Formula	Space group	Functional	Clamped-ion dielectric permittivity ε(∞)
Ba3SmRhO6	R-3c	ML-HSE06	4.34
MnClO4	C2/c	ML-HSE06	3.58
NbRbO2F2	Pbcm	ML-r²SCANh	2.94
ScAsS3	P21/m	ML-r²SCAN	8.0
BaIn2SnO6	R-3	ML-HSE06	3.37
Li3VOS3	Cmc21	ML-r²SCAN	4.08
BAl2P3	Cc	ML-HSE06	8.1
BaLiN	P63/mmc	ML-HSE06	6.42
Ba4Re2As2O15	Fdd2	ML-PBEsol+U	3.91
SnSiS3	P21/c	ML-r²SCAN and r²SCAN+rVV10	6.51
Rb3AsS4	Pnma	ML-r²SCAN and r²SCAN+rVV10	3.46
UK2OS3	Pnma	ML-r²SCAN+U and HSE06	4.39